Estimates for ideal, clean interfaces

| Crystal | Method | Remark | W_sep [J/m^2] |
|---|---|---|---|
| anti-ThCr2Si2-type Gd2BiO2(001)/tetragonal Ba2SnO4(001) | surrogate r²SCAN+rVV10 | this method failed a lab check: work of separation | 1.4 |
| Ta(110)–YAlO3(010) (orthorhombic perovskite type) interface | surrogate r²SCAN+rVV10 | this method failed a lab check: a work of adhesion's change between two substrates | 2.8 |
| cubic Co2MnGa(110)/hexagonal Zr5Si3(10-10) | surrogate r²SCAN+rVV10 | - | 3.9 |
| tetragonal BiOCl(001)/TiSi2-type RuAl2(001) | surrogate r²SCAN+rVV10 | - | 0.4 |
| P-3m1 La2O2S(0001) on Fm-3m K2SnCl6(110) | surrogate r²SCAN+rVV10 | - | 0.2 |
| Ir(111)–YB6(111) (calcium hexaboride type) interface | surrogate r²SCAN+rVV10 | this method has passed no lab check, and failed one on pairs that react | 3.5 |
| Ce(001)–Ta2Si(101) (CuAl2 type) interface | surrogate r²SCAN+rVV10 | this method has passed no lab check, and failed one on pairs that react | 3.1 |
| cubic NiMnSb(110)/hexagonal MgB2(10-10) | surrogate r²SCAN+rVV10 | - | 2.9 |
| Pt3Sn(111)–SrF2(110) (fluorite type) interface | surrogate r²SCAN+rVV10 | this method failed a lab check: a work of adhesion's change between two substrates | 0.5 |
| tetragonal TiAl(001)/trigonal MgI2(0001) | surrogate r²SCAN+rVV10 | this method failed a lab check: work of separation | 0.4 |
| A15 Nb3Au(110)/cubic CdF2(110) | surrogate r²SCAN+rVV10 | this method failed a lab check: work of separation | 2.4 |
| hexagonal NbAu2(11-20)/tetragonal Hf2Si(101) | surrogate r²SCAN+rVV10 | - | 3.8 |